* C10H14GaN2NaO8 (space group #15): ML-r2SCAN+rVV10 cohesive energy of the solid 4.77 eV/atom
* Ca7Bi3 (space group #65): ML-r2SCAN+rVV10 imaginary dielectric function ε_2 (interband only) at 0.75 eV 8.2